Within ML-r2SCAN, In2Ge3N4 (P21/m, monoclinic) is found to have a resistivity at 300 K of 39.8 μΩ cm.

CuPd5In2 (Pbam, orthorhombic) was studied in ML-r2SCAN, where its plasma frequency equals 4.43 eV.